Approximate values from a learned model for possibly hypothetical materials:

Task: estimate the ML-r²SCAN+rVV10 with HSE06 band edges result for La₂O₃(0001) (P3̄m1)/Ba₂TiSi₂O₈(100) (P4bm).
Answer: ΔEv (film relative to the substrate) 1.42 eV

Q: What does ML-r²SCAN+rVV10 with HSE06 band edges give for BaSiF₆(112̄0) (R3̄m)/Ga₂O₃(100) (C2/m)?
A: The ΔEv (film relative to the substrate) is -2.60 eV.